## Sr6CaSn(BO3)6 (R-3)
ML-r2SCAN results
electronic contribution to the dielectric constant: 3.0

## triclinic CsSc$_{3}$O$_{2}$N$_{2}$ (P1)
ML-HSE06 results
electronic contribution to the dielectric constant: 4.4

## tetragonal Na$_{2}$HgSiO$_{4}$ (I$\bar{4}$)
ML-r2SCAN results
electronic contribution to the dielectric constant: 3.2

## monoclinic EuCdB$_{5}$O$_{10}$ (P2$_{1}$/c)
ML-r2SCAN results
ε$_{∞}$ (r2SCAN): 3.6

## rhombohedral KYTe$_{2}$ (R$\bar{3}$m)
ML-r2SCAN results
ε$_{∞}$ (r2SCAN): 5.8

## monoclinic MgBe$_{2}$CdS$_{4}$ (Pm)
ML-r2SCAN results
electronic contribution to the dielectric constant: 4.8

## monoclinic SnGeTe$_{2}$Se$_{2}$ (P2$_{1}$/c)
ML-r2SCAN and r2SCAN+rVV10 results
electronic contribution to the dielectric constant: 9

## SrDySbS4 (R-3m)
ML-r2SCAN results
ε$_{∞}$ (r2SCAN): 7.2

## triclinic Sc$_{2}$S$_{5}$O$_{13}$ (P$\bar{1}$)
ML-HSE06, on the structure from r2SCAN+U results
electronic contribution to the dielectric constant: 2.9

## orthorhombic La$_{2}$TeO$_{6}$ (lanthanum orthotellurate) (P2$_{1}$2$_{1}$2$_{1}$)
ML-r2SCAN results
electronic contribution to the dielectric constant: 3.9

## monoclinic Cu$_{9}$N$_{4}$O$_{2}$F$_{12}$ (Pm)
ML-r2SCAN+U and HSE06 results
electronic contribution to the dielectric constant: 3.3

## cubic RbNaTlGaF$_{6}$ (F$\bar{4}$3m)
ML-HSE06 results
electronic contribution to the dielectric constant: 2.4

## tetragonal K$_{2}$Li(NH$_{2}$)$_{3}$ (P4$_{2}$/m)
ML-r2SCAN results
electronic contribution to the dielectric constant: 2.6

## orthorhombic Zn$_{2}$S$_{3}$ (C222$_{1}$)
ML-r2SCAN and r2SCAN+rVV10 results
electronic contribution to the dielectric constant: 5.8

## CdCoIO6 (P312)
ML-HSE06, on the structure from r2SCAN results
electronic contribution to the dielectric constant: 4.2

## tetragonal Mg$_{4}$V$_{3}$O$_{7}$ (I4/mmm)
ML-r2SCAN+U and HSE06 results
electronic contribution to the dielectric constant: 3.9

## Sr3Ga4O9 (P-1)
ML-HSE06 results
electronic contribution to the dielectric constant: 3.0

## InTaS4 (I41md)
ML-r2SCAN results
ε$_{∞}$ (r2SCAN): 10

## monoclinic GeSbSe$_{2}$H (C2/m)
ML-HSE06+D3 results
electronic contribution to the dielectric constant: 10

## tetragonal Sr$_{4}$P$_{2}$O (I4/mmm)
ML-r2SCAN results
electronic contribution to the dielectric constant: 6.3

## tetragonal Hf$_{2}$Pd$_{2}$GaSb (I$\bar{4}$2d)
ML-HSE06 results
electronic contribution to the dielectric constant: 17

## LuAlCO (P63mc)
ML-r2SCAN+U results
electronic contribution to the dielectric constant: 6.6

## monoclinic Cr$_{5}$O$_{8}$ (C2/m)
ML-PBEsol+U results
electronic contribution to the dielectric constant: 7.9

## CaY4Zr3Si3O20 (P-3)
ML-HSE06 results
electronic contribution to the dielectric constant: 3.6

## BaUO4 (Pbcm)
ML-r2SCAN results
electronic contribution to the dielectric constant: 4.3

## monoclinic Pb$_{2}$HgO$_{2}$Cl$_{2}$ (C2/m)
ML-r2SCAN and r2SCAN+rVV10 results
electronic contribution to the dielectric constant: 5.0

## orthorhombic Mg$_{3}$O$_{4}$F$_{2}$ (Pmn2$_{1}$)
ML-PBEsol+U results
electronic contribution to the dielectric constant: 2.7

## rhombohedral InHf$_{2}$(PO$_{4}$)$_{3}$ (R$\bar{3}$c)
ML-r2SCAN results
electronic contribution to the dielectric constant: 3.2

## tetragonal ZnMoO$_{4}$ (zinc molybdenum oxide) (I4$_{1}$/amd)
ML-HSE06 results
electronic contribution to the dielectric constant: 3.6

## rhombohedral Zr$_{10}$Cu$_{2}$Ni$_{3}$O$_{25}$ (R3m)
ML-HSE06 results
electronic contribution to the dielectric constant: 4.5

## monoclinic Sr$_{2}$WO$_{5}$ (C2/c)
ML-r2SCAN results
ε$_{∞}$ (r2SCAN): 4.1

## hexagonal LiB$_{2}$(OH)$_{6}$Cl (P6$_{3}$/mcm)
ML-r2SCAN and r2SCAN+rVV10 results
electronic contribution to the dielectric constant: 2.4